Output of a DFT surrogate for real and hypothetical materials.

Task: estimate the ML-r2SCAN+rVV10 result for a-Ta-Zn-Al-O (cation ratio Ta:Zn:Al = 65:21:14) (remark: a learned potential made the glass).
Answer: Young's modulus (Y) 97 GPa